Learned estimates of DFT results for known or invented materials (not simulated directly).

- Ag₃CaMg₈ intermetallic (R3m): ML-r2SCAN meta-GGA elastic constant (C13) 25 GPa
- Zr₂Pd₃Ca₂ intermetallic (Cmmm): ML-r2SCAN meta-GGA elastic constant (C13) 55 GPa
- F₆MgO₄ (P6₃mc): ML-r2SCAN meta-GGA elastic constant (C13) 15 GPa
- W₃IrGe₅ (tungsten iridium germanide) (P6̄2m): ML-r2SCAN meta-GGA elastic constant (C13) 123 GPa